| Crystal | Method | Remark | Predicted Tauc optical gap [eV] |
|---|---|---|---|
| amorphous Ti79La21 oxide | ML-r2SCAN with HSE06's shift | a learned potential made the glass; this method failed a lab check | 4.2 |
| Ga64As36 glass (at.%) | ML-r2SCAN with HSE06's shift | a learned potential made the glass; this method failed a lab check | 0.9 |
| amorphous Ir39Si35Y26 oxide | ML-r2SCAN with HSE06's shift | a learned potential made the glass; this method failed a lab check | 4.2 |
| amorphous ZnO–SiO2–Ta2O5 (78.9 mol% ZnO, 15.8 mol% SiO2, 5.3 mol% Ta2O5) | ML-r2SCAN with HSE06's shift | a learned potential made the glass; this method failed a lab check | 3.4 |
| amorphous Hf0.49K0.33Al0.18O1.29N0.08 | ML-r2SCAN with HSE06's shift | a learned potential made the glass; this method failed a lab check | 4.7 |
| amorphous Si20As16Te12Se52 (at.%) | ML-r2SCAN with HSE06's shift | a learned potential made the glass; this method failed a lab check | 1.7 |
| amorphous Ge28Sb53Se19 (at.%) | ML-r2SCAN with HSE06's shift | a learned potential made the glass; this method failed a lab check | 0.3 |
| amorphous As22Sb28Se50 (at.%) | ML-r2SCAN with HSE06's shift | a learned potential made the glass; this method failed a lab check | 1.2 |